Machine-learning estimates, not calculations

[surrogate HSE06] 4H-SiC, V_C–Lu_C (remark: shallow levels aren't counted): charge-state transition level (0/+) under the CBM = 1.41 eV
[ML-estimated HSE06] monoclinic HfO2, Be_i–C_O (remark: shallow levels aren't counted): charge-state transition level (0/2+) referenced to the VBM = 2.32 eV
[surrogate HSE06] alpha-Al2O3, V_Al–Sn_Al: E_bind for (Sn_Al–V_Al)^{-} from Sn_Al^{+} + V_Al^{2-} (positive means attraction) = 1.45 eV
[ML-estimated HSE06] AlN, Na_i–Li_Al: E_bind for Fermi energy at mid-gap (positive means attraction) = 1.94 eV